Machine-learning estimates (not first-principles results)

Calculations on a Zn-site vacancy in ordered Hg0.5Zn0.5S [Cm] (in the growth that favours it most) with ML-r2SCAN+rVV10 with HSE06 band edges (remark: further charges may be stable) yield a formation energy with Fermi level at valence band top (charge 0) of 1.74 eV. Calculations on Rb4La3GdS8 [R-3m] with ML-r2SCAN+rVV10 yield a distance to the next conduction band of 0.04 eV. Calculations on In15Na3S25 [F-43m] with ML-r2SCAN+rVV10 yield a Debye temperature of 229 K. Calculations on La3SN4F [Pnma] with ML-r²SCAN yield a hole polaron binding of 129 meV. With ML-r²SCAN, we obtain for Pd2SrBaP2 [P-3m1] an interband ε2 (1.5 eV) of 7.9. Calculations on Ca2BeB2N2O3 [P1] with ML-r²SCAN yield a strongest infrared line's intensity of 1834 km/mol. With ML-r²SCAN, we obtain for calcium silicon nitride (CaSiN2) [Cmce] (at 300 K) a lattice thermal conductivity of 5.1 W/(m K). Calculations on HfN6H18I7 [C2/m] with ML-r2SCAN+U+rVV10 yield a hole density of states mass of 3.57 m_e. Calculations on La3Pt2Zn2Si4 [Immm] with ML-r²SCAN yield an interband ε2 (2 eV) of 15.8. With ML-r²SCAN, we obtain for Al4Ga3Ca [P4/mmm] a reflectance (550 nm) of 62.4 %. Calculations on Al6SiGe2O15 [P-4] with ML-r2SCANh yield a net moment of 0.000 μB per atom. Calculations on Zr6RuIn2 [P-62m] with ML-r²SCAN yield an elastic constant (C12) of 82 GPa.